AgMg(110) on K-ended KMgF3(001) (cubic perovskite structure) was studied in ML-r2SCAN+rVV10 with HSE06 band edges, where its n-type Schottky barrier height equals 3.48 eV.

a-Ge0.17Sb0.22Se0.55S0.06 was studied in ML-r2SCAN+D3 (remark: a learned potential made the glass), where its formation energy per atom (ΔE_f) equals -0.19 eV atom⁻¹.

Within ML-r2SCAN+rVV10, amorphous Li42Sc40B18 oxide (remark: a learned potential made the glass) is found to have a dens. of 3.03 g cm⁻³.

Within ML-r2SCAN+rVV10, the (111) surface of Cs5RbIn2Bi2As2 in Cm is found to have a specific surface energy of 0.26 J m-2.

Within ML-r2SCAN+U, the (10-1) surface of Sm2MgTiO6 in P21/c (from the bulk band edges) (remark: 4f levels left out) is found to have an ionization potential (IP) of 6.66 eV.

the β-(In0.25Ga0.75)2O3–β-Al1.5In0.25Ga0.25O3 heterointerface, strained to β-AlIn0.25Ga0.75O3 (010) was studied in an ML model of a dielectric-dependent hybrid + spin-orbit coupling (remark: this method failed a lab check), where its valence band offset (β-In0.5Ga1.5O3 relative to β-Al1.5In0.25Ga0.25O3) equals 0.26 eV.

Within ML-r2SCAN with HSE06's shift, amorphous Bi0.8Ge0.12As0.08 alloy (remark: a learned potential made the glass; this method failed a lab check) is found to have a predicted Tauc optical gap of 0.73 eV.

Within an ML model of a dielectric-dependent hybrid + spin-orbit coupling, the β-(Al0.75In0.25)2O3–β-Al0.75In0.5Ga0.75O3 heterointerface, strained to β-Al0.25Ga1.75O3 (010) (remark: this method failed a lab check) is found to have a conduction band offset (β-Al0.75In0.5Ga0.75O3 relative to β-Al1.5In0.5O3) of -0.88 eV.